Properties predicted by machine learning for known or invented materials (not calculations):

Formula & Symmetry & Functional & Result \\
\hline
Cs$_{9}$Hf$_{4}$Sn$_{8}$Zn$_{3}$ & R$\bar{3}$m & ML-r²SCAN & bare plasma frequency ω$_{pl}$ 1.18 eV \\
La$_{2}$Ni$_{3}$/Si(111) interface & - & ML-r²SCAN & interfacial energy -1.38 J/m2 \\